Output of a DFT surrogate

Fe2MgO6 (space group No. 12) / ML-r²SCAN+U / electron effective mass m*: 2.63 m_e
AgScTe2 (space group C2/m) / ML-DFT-r2SCAN / electron effective mass m*: 0.71 m_e
MgO5RuSr2 (space group No. 36) / ML-r²SCAN+U / electron effective mass m*: 8.0 m_e
AlH5Rb2 (space group No. 123) / ML-DFT-r2SCAN / electron effective mass m*: 0.49 m_e
Cs3(YF4)F2 (space group Cmc21) / ML-DFT-r2SCAN / electron effective mass m*: 0.52 m_e
Rb2NaBiF6 (space group I4/mmm) / ML-DFT-r2SCAN / electron effective mass m*: 1.53 m_e
C10H8N2S7Tl2Sn3 (space group No. 2) / ML-r²SCAN+rVV10 / electron effective mass m*: 2.09 m_e
C6H18F4GeP2 (space group No. 14) / ML-r²SCAN+rVV10 / electron effective mass m*: 2.11 m_e
As2Ca3O2S6 (space group No. 147) / ML-r²SCAN, without spin-orbit coupling, over all directions / electron effective mass m*: 0.80 m_e
BrCaCl2Na (space group No. 99) / ML-r²SCAN+rVV10 / electron effective mass m*: 0.46 m_e
Ba2CaMgS2Te2 (space group No. 12) / ML-DFT-r2SCAN / electron effective mass m*: 0.46 m_e
F15LaRb4V3 (space group No. 15) / ML-r²SCAN+U / electron effective mass m*: 28 m_e